Machine-learning estimates, not calculations

formula; theory; remark; result
Cu(110) on CuAlSe2(101); ML-predicted r²SCAN+rVV10; this method failed a lab check: work of separation; work of separation per unit area 1.5 J/m^2
HfSi2(001) on SrAg5(10-10); ML-predicted r²SCAN+rVV10; -; work of separation per unit area 1.9 J/m^2
Ru7B3(10-10) on BeSiN2(010); ML-predicted r²SCAN+rVV10; this method failed a lab check: work of separation; work of separation per unit area 2.8 J/m^2
1T'-MoTe2(001) on Sm(0001); ML-predicted r²SCAN+rVV10; -; work of separation per unit area 1.9 J/m^2
Au(111) on LaSn3(111); ML-predicted r²SCAN+rVV10; -; work of separation per unit area 1.9 J/m^2
V3B2(100) on Ir(100); ML-predicted r²SCAN+rVV10; -; work of separation per unit area 6.2 J/m^2
Ga(010) on Ti-ended Ti2SC(0001) (211 MAX structure); ML-predicted r²SCAN+rVV10; this method has passed no lab check, and failed one on pairs that react; interface separation energy 3.4 J/m^2
Zr5Ge3(10-10) on ZrGe2(021); ML-predicted r²SCAN+rVV10; -; work of separation per unit area 2.9 J/m^2
P6222 NbGe2(0001) on R-3 NiTiO3(0001); ML-predicted r²SCAN+rVV10; this method failed a lab check: work of separation; work of separation per unit area 1.8 J/m^2
R32 Ni3S2(21-31) on Im-3m V(100); ML-predicted r²SCAN+rVV10; -; work of separation per unit area 4.1 J/m^2
Ca(001) in contact with Li2O(111); ML-predicted r²SCAN+rVV10; this method failed a lab check: a work of adhesion's change between two substrates; interface separation energy 0.4 J/m^2
V3S(110) on InTe(100); ML-predicted r²SCAN+rVV10; -; work of separation per unit area 1.7 J/m^2